Machine-learning estimates for possibly hypothetical materials (not simulated directly):

When SbAsC6N6F16 (space group C2/c) (at 300 K) is calculated with ML-r2SCAN+rVV10, the isotopically pure lattice thermal conductivity is 0.77 W/(m K).
We ran ML-r2SCAN meta-GGA on ZrHfO4 (space group Imma) and found that its mean lattice thermal conductivity with one isotope of each element at 300 K by the Boltzmann equation in r2SCAN is 11.7 W/(m K).
We ran ML-r2SCAN meta-GGA on rhombohedral Li₂₄MoO₂₄Te₃ (space group R-3) (at 300 K) and found that its isotopically pure lattice thermal conductivity is 2.99 W/(m K).
We ran ML-r2SCAN+rVV10 on tetragonal Cd₂HgSTe₂ (space group P4₂/mcm) (at 300 K) and found that its isotopically pure lattice thermal conductivity is 0.78 W/(m K).